compound; space group; system; functional; result
MgPd2Sn2; Pmmn, No. 59; -; ML-r2SCAN; cohesive energy 3.82 eV/atom
BaZn2GaGe; I4mm, No. 107; -; ML-r2SCAN; width of the hyperbolic region 0.000 eV
Sc2Ni12P7; P-6, No. 174; -; ML-r2SCAN; ħω_p (intraband, unscreened) 1.88 eV
AgIn3As2S2; P-4m2, No. 115; -; ML-HSE06; estimated Eg^dir (with SOC) 0.59 eV
Cs2NaBiAl2V8Si14O46; P1; -; ML-r2SCAN+U+rVV10; energy of the lowest non-ferromagnetic order relative to the ferromagnetic state -4 meV per magnetic atom
MgCrRuO6; P42nm; -; ML-r2SCAN+U; maximum phonon gap width Δω_max 18 cm⁻¹
CoScF6; P-1, No. 2; evaluated at temperature T = 300 K; ML-r2SCAN+U; median vg of heat-carrying phonons 2.92 km s⁻¹
Sr2YGaSe5; Cmc21; -; ML-r2SCAN+rVV10; c-axis hole effective mass 2.07 m0
YHfAg6; Pmm2, No. 25; -; ML-r2SCAN; resistivity–mean free path product (ρλ) 16.8 ×10⁻¹⁶ Ω m²
Y2Ir3Ge; P-6m2, No. 187; -; ML-r2SCAN; Young's modulus of elasticity 169 GPa
Tb2ErTm3; C2/c, No. 15; -; ML-r2SCAN; Pugh's ratio B/G 1.53
Fe2P-type Pd2Si(11−21) covered by Au(111); -; -; ML-r2SCAN+rVV10; interfacial spacing d 2.00 Å